Estimates from a network trained on simulations.

Formula & Theory & Remark & Result \\
\hline
single-layer WSi$_{2}$N$_{4}$ contacted by NbSe$_{2}$ & ML-r2SCAN+rVV10 & - & unrelaxed work of separation W$_{sep}$ 0.3 J/m^2 \\
amorphous Hf0.6Ge0.4O2 on monolayer MoSe2 & ML-r2SCAN with hybrid band edges & a learned potential made the glass; this method failed a lab check & ΔE$_{c}$ (Hf$_{0.6}$Ge$_{0.4}$O$_{2}$ minus MoSe$_{2}$) 1.2 eV \\